Compound	Symmetry	System	Theory	Remark	Result
trigonal Cu2NdY2	P-3m1	(0001) facet	ML-r2SCAN+rVV10	-	E_vac − E_F 2.9 eV
trigonal C2ScSn2Y3	P3m1	-	ML-r²SCAN	-	formation energy -0.7 eV atom⁻¹
orthorhombic AgLaRaSe2Te	Cmcm	-	ML-r2SCAN and r2SCAN+rVV10	-	electronic dielectric constant 6.5
tetragonal Ag2I9In4K3	I4/mmm	interstitial H atom (H(i))	an ML model of the study of a defect (r2SCAN+rVV10, against HSE06's band edges)	further charges may be stable	ΔH_f of the defect at E_F = E_VBM + E_g/2 in its most favorable growth limit 1.4 eV
tetragonal CuLaY2	P4/mmm	(101) facet	ML-r²SCAN	-	E_vac − E_F 3.0 eV
rhombohedral Ni3Pd8Tl	R3m	(01-12) facet	ML-r²SCAN	-	specific surface energy 1.4 J/m2
NiZrTeO6	P21/c	Ni and Te on each other's sites, charge: 0	ML-r2SCAN+U	-	formation energy of a close antisite pair 3.2 eV
monoclinic BrCr2F7	C2/c	(100) facet	ML-r²SCAN	-	specific surface energy 0.3 J/m2
Na10Li5Cu3S3O6	P-1	-	ML-r²SCAN	-	hole effective mass m_p* 7 m0
CaHBr (001) on top of InGaP2 (100) [zincblende (110)]	-	-	ML-r2SCAN+rVV10	this method failed a lab check	separation work 0.2 J/m2
tetragonal F12GaKMg4	I41md	(110) facet	ML-r²SCAN	-	specific surface energy 0.7 J/m2
SrN6 (113)/HoAuSn (110) stack	-	-	ML-r2SCAN+rVV10 with HSE06 band edges	4f levels left out	E_v(film) - E_v(substrate) -3.5 eV
Ir4Pd30W66 amorphous alloy	-	-	ML-r²SCAN	a learned potential made the glass	formation energy relative to the pure elements 0.3 eV atom⁻¹
amorphous Sb9Te91	-	-	ML-r2SCAN+rVV10	a learned potential made the glass	ρ 5.8 g/cm³
trigonal HgS (mercury sulfide)	P3221	-	ML-r2SCAN+rVV10	without LO-TO splitting	highest Γ-point phonon frequency 340 1/cm
HfC (100) on top of ErNiSb (110)	-	-	ML-r2SCAN+rVV10	this method failed a lab check	separation work 1.8 J/m2